Estimated by a model fitted to DFT

cubic In2O3(100) on a cubic Bi12SiO20(100) substrate was studied in ML-estimated r2SCAN+rVV10, where its interfacial work of separation equals 1.41 J/m2.
cubic CoAl(100) on a tetragonal CuAl2(110) substrate was studied in ML-estimated r2SCAN+rVV10, where its interfacial work of separation equals 5.56 J/m2.
cubic TiN(100) on an orthorhombic NiB(010) substrate was studied in ML-estimated r2SCAN+rVV10, where its interfacial work of separation equals 2.86 J/m2.
Within ML-estimated r2SCAN+rVV10, K(110) on N-ended TaN(11−21) (ε-TaN structure) (remark: this method has passed no lab check, and failed one on pairs that react) is found to have an interfacial work of separation of 1.33 J/m2.
Within ML-estimated r2SCAN+rVV10, Pt(111) on Ti-ended Ti2GaC(0001) (remark: this method has passed no lab check, and failed one on pairs that react) is found to have an interfacial work of separation of 6.13 J/m2.
cubic Pt(100) on a tetragonal MoO2(101) substrate was studied in ML-estimated r2SCAN+rVV10, where its interfacial work of separation equals 2.57 J/m2.
Within ML-estimated r2SCAN+rVV10, tetragonal TiAlN2(001) [rock salt (100)] on a rhombohedral RbLuS2(0001) substrate (remark: this method failed a lab check: work of separation) is found to have an interfacial work of separation of 0.22 J/m2.
Pnma IrSi(011) on R-3m RbHoS2(0001) was studied in ML-estimated r2SCAN+rVV10 (remark: this method failed a lab check: work of separation), where its interfacial work of separation equals 0.32 J/m2.
cubic Nb3Ge(111) on a hexagonal NbAu2(10-10) substrate was studied in ML-estimated r2SCAN+rVV10, where its interfacial work of separation equals 4.42 J/m2.
cubic Fe(100) on a cubic VRh3(100) substrate was studied in ML-estimated r2SCAN+rVV10, where its interfacial work of separation equals 5.05 J/m2.
Im-3m Nb(110) on P63/mmc BaAgSb(0001) was studied in ML-estimated r2SCAN+rVV10 (remark: this method failed a lab check: work of separation), where its interfacial work of separation equals 0.62 J/m2.
Within ML-estimated r2SCAN+rVV10, cubic Ta3Al2C(100) on a cubic K2PtCl6(100) substrate (remark: this method failed a lab check: work of separation) is found to have an interfacial work of separation of 1.47 J/m2.